Output of a DFT surrogate for known or invented materials (not simulated directly)

orthorhombic Mg<sub>3</sub>Ga<sub>8</sub>Al<sub>3</sub> [Immm] was studied in ML-r2SCAN, where its plasma frequency equals 6.39 eV.